Crystal	Functional	Remark	Hole barrier from the first layer into the second [eV]
junction between NaNbO3 and AgNb0.75Sb0.25O3 on a (001) SrTiO3 substrate	an ML model of a dielectric-dependent hybrid+SOC	this method failed a lab check	-0.76
junction between β-Al0.5Ga1.5O3 and β-Al1.25In0.25Ga0.5O3 on a (001) β-Al0.75In0.25GaO3 substrate	an ML model of a dielectric-dependent hybrid+SOC	this method failed a lab check	0.24
junction between PbTiO3 and Ba0.5Pb0.5SnO3 on a (001) BaTiO3 substrate	an ML model of a dielectric-dependent hybrid+SOC	this method failed a lab check	1.05
junction between SrTiO3 and AgTaO3 on a (001) LaScO3 substrate	an ML model of a dielectric-dependent hybrid+SOC	this method failed a lab check	-0.17
junction between LaAl0.25Y0.75O3 and AgTaO3 on a (001) NdScO3 substrate	an ML model of a dielectric-dependent hybrid+SOC	this method failed a lab check	-0.66
NaTaO3/La0.5Y0.5Ga0.5Sc0.5O3 on NdGaO3(001)	an ML model of a dielectric-dependent hybrid+SOC	this method failed a lab check	-0.26
junction between β-Al0.75In0.25GaO3 and β-Al0.75In0.5Ga0.75O3 on a (010) β-AlIn0.25Ga0.75O3 substrate	an ML model of a dielectric-dependent hybrid+SOC	this method failed a lab check	-0.04
junction between PbTiO3 and SrHf0.25Sn0.75O3 on a (001) LaScO3 substrate	an ML model of a dielectric-dependent hybrid+SOC	this method failed a lab check	1.72
junction between β-Al1.25In0.25Ga0.5O3 and β-Al0.5In0.25Ga1.25O3 on a (001) β-In0.5Ga1.5O3 substrate	an ML model of a dielectric-dependent hybrid+SOC	this method failed a lab check	-0.27
junction between β-Al1.25Ga0.75O3 and β-Al0.5In0.25Ga1.25O3 on a (−201) β-AlGaO3 substrate	an ML model of a dielectric-dependent hybrid+SOC	this method failed a lab check	-0.52
junction between Ba0.5Pb0.5TiO3 and BiAlO3 on a (001) KTaO3 substrate	an ML model of a dielectric-dependent hybrid+SOC	this method failed a lab check	0.29
La0.5Y0.5ScO3/K0.5Ag0.5SbO3 on PbSnO3(001)	an ML model of a dielectric-dependent hybrid+SOC	this method failed a lab check	-0.56
junction between β-AlIn0.25Sc0.75O3 and β-InYO3 on a (010) β-Ga2O3 substrate	an ML model of a dielectric-dependent hybrid+SOC	this method failed a lab check	-0.28
junction between Ba0.5Pb0.5SnO3 and KNbO3 on a (001) SrSnO3 substrate	an ML model of a dielectric-dependent hybrid+SOC	this method failed a lab check	-0.08
junction between SrZr0.5Hf0.5O3 and SrSnO3 on a (001) KTa0.25Nb0.75O3 substrate	an ML model of a dielectric-dependent hybrid+SOC	this method failed a lab check	0.23
junction between Sr0.5Ca0.5SnO3 and K0.5Na0.5TaO3 on a (001) K0.5Ag0.5TaO3 substrate	an ML model of a dielectric-dependent hybrid+SOC	this method failed a lab check	-0.51